Learned estimates of DFT results for materials that may not exist (not calculations).

Crystal & Space group & Case & Functional & Remark & Result \\
\hline
In0.1875Ga0.8125As0.25Sb0.75/In0.375Ga0.625As0.0625Sb0.9375 on In0.375Ga0.625As(001) & - & - & ML-HSE06 + spin-orbit coupling & this method failed a lab check & valence band step from In$_{0.375}$Ga$_{0.625}$As$_{0.0625}$Sb$_{0.9375}$ to In$_{0.1875}$Ga$_{0.8125}$As$_{0.25}$Sb$_{0.75}$ -0.23 eV \\
BaSBr & Immm & - & ML-HSE06 hybrid DFT & - & estimated band gap 3.34 eV \\
Na on AlN(000-1) & - & - & ML-r2SCAN with HSE06 band edges & this method failed a lab check & electron injection barrier 3.89 eV \\
MnTlCl$_{3}$ & Pm-3m & - & ML-r2SCAN+U and HSE06 & - & static dielectric constant 22.3 \\
cubic Pd(111) on a cubic ZnGa$_{2}$O$_{4}$(111) substrate & - & - & ML-r2SCAN+rVV10 & this method failed a lab check & work of separation per unit area 2.10 J/m² \\
BeRb$_{2}$SiTe$_{2}$Se$_{2}$ & C2/c & - & ML-r2SCAN+rVV10 & - & K$_{0}$ 19.2 GPa \\
Cs$_{4}$P$_{2}$S$_{9}$ & C2/c & Ca on the Cs site, in the growth that favours it most & ML-r2SCAN with HSE06 band edges & further charges may be stable & defect formation energy E^f for a mid-gap Fermi level 1.35 eV \\
InZnMgLiO$_{4}$ & I-4m2 & - & ML-r2SCAN meta-GGA & - & average electron effective mass 0.32 m_0 \\
In$_{2}$GaN$_{3}$ & Cm & - & ML-r2SCAN meta-GGA & - & static dielectric constant 12.9 \\
AcOBr & P4/nmm & - & ML-r2SCAN meta-GGA & without LO-TO splitting & maximum zone-center phonon frequency (no LO-TO splitting) 429 1/cm \\
Sc2TiO5 & Cmcm & - & ML-GW (G0W0 from r2SCAN) & - & estimated band gap 5.43 eV \\
AlInB$_{2}$O$_{6}$ & R32 & - & ML-r2SCAN, quasi-harmonic to first order & - & r²SCAN orientation-averaged coefficient of linear thermal expansion at room temperature 4.9 10⁻⁶/K \\
TiNi3 on InGaP2(001) & - & - & ML-r2SCAN with HSE06 band edges & this method failed a lab check & electron injection barrier 0.79 eV \\
Mg$_{0.25}$Cd$_{0.75}$S/AlSb$_{0.375}$As$_{0.625}$ heterostructure on ZnSe$_{0.8125}$Te$_{0.1875}$(001) & - & - & ML-HSE06 + spin-orbit coupling & this method failed a lab check & valence band step from AlAs$_{0.625}$Sb$_{0.375}$ to Cd$_{0.75}$Mg$_{0.25}$S -1.85 eV \\
ScCoSr$_{3}$O$_{6}$ & R-3c & - & ML-r2SCAN+U & - & formation enthalpy -2.95 eV per atom \\
LuCo(BO3)2 & R-3 & - & ML-r2SCAN+U & - & m$_{h}$* 3.4 m_0 \\
AgCuTi$_{4}$ & I422 & - & ML-r2SCAN meta-GGA & - & shear modulus μ 39.3 GPa \\
Be$_{3}$Si$_{4}$B$_{2}$C$_{3}$ & Pm & - & ML-r2SCAN meta-GGA & - & K$_{0}$ 175 GPa \\
FeCd$_{4}$Ca$_{5}$Te$_{2}$S$_{8}$ & C2/m & - & ML-r2SCAN meta-GGA & without LO-TO splitting & maximum zone-center phonon frequency (no LO-TO splitting) 306 1/cm \\
In$_{0.4375}$Ga$_{0.5625}$As$_{0.9375}$Sb$_{0.0625}$/Al$_{0.375}$Ga$_{0.625}$As$_{0.3125}$Sb$_{0.6875}$ heterostructure on InP(001) & - & - & ML-HSE06 + spin-orbit coupling & this method failed a lab check & valence band step from Al$_{0.375}$Ga$_{0.625}$As$_{0.3125}$Sb$_{0.6875}$ to In$_{0.4375}$Ga$_{0.5625}$As$_{0.9375}$Sb$_{0.0625}$ -0.34 eV \\
1L InSe/Cu(111) interface & - & - & ML-r2SCAN+rVV10 with HSE06 band edges & this method failed a lab check & electron injection barrier 0.23 eV \\
Al$_{3}$YN$_{4}$ & Cm & Au on the Al site & an ML model of the study of a defect (r2SCAN, against HSE06's band edges) & further charges may be stable & defect formation energy at mid-gap under the most favorable growth conditions 3.89 eV \\
orthorhombic YGe$_{3}$(010)/orthorhombic YScO$_{3}$(001) contact & - & - & ML-r2SCAN+rVV10 with HSE06 band edges & this method failed a lab check & electron injection barrier 2.19 eV \\
two-layer Mg$_{3}$In$_{2}$S$_{6}$ slab & - & - & ML-r2SCAN+rVV10 & this method failed a lab check & separation energy per unit area 0.342 J/m² \\